# Estimates from a network trained on simulations for known or invented materials (not simulated directly)

## CuGa2 on top of GaN(10-10)
ML-r²SCAN with HSE06 band edges results
remark: this method failed a lab check
barrier height Φ_Bp: 2.18 eV

## NiSb2 on AlAs(110)
ML-r²SCAN with HSE06 band edges results
remark: this method failed a lab check
barrier height Φ_Bp: 1.00 eV

## Hf2Au on top of GaN(0001)
ML-r²SCAN with HSE06 band edges results
remark: this method failed a lab check
barrier height Φ_Bp: 2.46 eV

## Cr3Si on top of H-terminated diamond(111)
ML-r²SCAN with HSE06 band edges results
remark: this method failed a lab check
barrier height Φ_Bp: 0.53 eV

## PtSn2 on top of Si(100), with interfacial In
ML-r²SCAN with HSE06 band edges results
remark: this method failed a lab check
barrier height Φ_Bp: 0.48 eV

## ScGa2 on top of SiGe(110)
ML-r²SCAN with HSE06 band edges results
remark: this method failed a lab check
barrier height Φ_Bp: 0.50 eV

## ZrRu on top of O-terminated diamond(111)
ML-r²SCAN with HSE06 band edges results
remark: this method failed a lab check
barrier height Φ_Bp: 1.57 eV

## HfC on top of Ge(100)
ML-r²SCAN with HSE06 band edges results
remark: this method failed a lab check
barrier height Φ_Bp: 0.16 eV

## Ni3B on top of Si(100)
ML-r²SCAN with HSE06 band edges results
remark: this method failed a lab check
barrier height Φ_Bp: 0.56 eV

## LaCu2 on top of Si(111)
ML-r²SCAN with HSE06 band edges results
remark: this method failed a lab check
barrier height Φ_Bp: 0.75 eV

## V3Si on top of 4H-SiC(000-1)
ML-r²SCAN with HSE06 band edges results
remark: this method failed a lab check
barrier height Φ_Bp: 1.87 eV

## NbCrN on top of diamond(100)
ML-r²SCAN with HSE06 band edges results
remark: this method failed a lab check
barrier height Φ_Bp: 1.21 eV

## Fe3N on Si(110)
ML-r²SCAN with HSE06 band edges results
remark: this method failed a lab check
barrier height Φ_Bp: 0.65 eV

## Au3Zn on top of diamond(110)
ML-r²SCAN with HSE06 band edges results
remark: this method failed a lab check
barrier height Φ_Bp: 1.33 eV

## Ti2Pd on top of O-terminated diamond(111)
ML-r²SCAN with HSE06 band edges results
remark: this method failed a lab check
barrier height Φ_Bp: 2.08 eV

## RuB2 on top of Si(110)
ML-r²SCAN with HSE06 band edges results
remark: this method failed a lab check
barrier height Φ_Bp: 0.55 eV

## HfAl3 on Ge(111)
ML-r²SCAN with HSE06 band edges results
remark: this method failed a lab check
barrier height Φ_Bp: 0.16 eV

## Co2Si on top of 6H-SiC(0001)
ML-r²SCAN with HSE06 band edges results
remark: this method failed a lab check
barrier height Φ_Bp: 1.76 eV

## Er2Pt on top of Ge(100)
ML-r²SCAN with HSE06 band edges results
remark: this method failed a lab check; 4f levels left out
barrier height Φ_Bp: 0.38 eV

## ScRe2 on top of InGaP2(110)
ML-r²SCAN with HSE06 band edges results
remark: this method failed a lab check
barrier height Φ_Bp: 1.08 eV

## Pd3B on AlN(000-1)
ML-r²SCAN with HSE06 band edges results
remark: this method failed a lab check
barrier height Φ_Bp: 3.03 eV

## VZn3 on top of ZnTe(110)
ML-r²SCAN with HSE06 band edges results
remark: this method failed a lab check
barrier height Φ_Bp: 0.82 eV

## ScPd3 on top of O-terminated diamond(110)
ML-r²SCAN with HSE06 band edges results
remark: this method failed a lab check
barrier height Φ_Bp: 1.98 eV

## Mg2Er on top of Si(111), with interfacial P
ML-r²SCAN with HSE06 band edges results
remark: this method failed a lab check; 4f levels left out
barrier height Φ_Bp: 0.84 eV

## Zr2Ga on top of ZnS(001)
ML-r²SCAN with HSE06 band edges results
remark: this method failed a lab check
barrier height Φ_Bp: 2.37 eV

## V3Pd on top of 6H-SiC(0001)
ML-r²SCAN with HSE06 band edges results
remark: this method failed a lab check
barrier height Φ_Bp: 2.13 eV

## MgLa on InAlAs2(001)
ML-r²SCAN with HSE06 band edges results
remark: this method failed a lab check
barrier height Φ_Bp: 1.24 eV

## CoSn2 on Si(111), with segregated S
ML-r²SCAN with HSE06 band edges results
remark: this method failed a lab check
barrier height Φ_Bp: 0.60 eV

## CaAg on top of ZnO(10-10)
ML-r²SCAN with HSE06 band edges results
remark: this method failed a lab check
barrier height Φ_Bp: 2.65 eV

## LaTe on top of InAs(100)
ML-r²SCAN with HSE06 band edges results
remark: this method failed a lab check
barrier height Φ_Bp: 0.82 eV

## Hf4CuSi4 on top of β-Ga2O3(001)
ML-r²SCAN with HSE06 band edges results
remark: this method failed a lab check
barrier height Φ_Bp: 4.27 eV

## MoIr3 on top of BeTe(110)
ML-r²SCAN with HSE06 band edges results
remark: this method failed a lab check
barrier height Φ_Bp: 0.69 eV